Q: What does ML-HSE06+SOC give for In0.375Al0.625As/In0.8125Al0.1875P on Ge(110) (remark: this method failed a lab check)?
A: The hole barrier from the first layer into the second is 0.29 eV.

Q: What does ML-HSE06+SOC give for the Ga₀.₅In₀.₅P–In₀.₁₂₅Al₀.₈₇₅As₀.₁₂₅P₀.₈₇₅ heterointerface (substrate: GaAs(110)) (remark: this method failed a lab check)?
A: The hole barrier from the first layer into the second is 0.33 eV.

Q: What does ML-HSE06+SOC give for the AlSb₀.₅₆₂₅As₀.₄₃₇₅–InSb heterointerface (substrate: InAs(001)) (remark: this method failed a lab check)?
A: The hole barrier from the first layer into the second is -0.90 eV.

Task: estimate the ML-HSE06+SOC result for the CdTe–CdTe₀.₄₃₇₅Se₀.₅₆₂₅ heterointerface (substrate: Hg₀.₃₁₂₅Cd₀.₆₈₇₅Te(001)) (remark: this method failed a lab check).
Answer: hole barrier from the first layer into the second 0.16 eV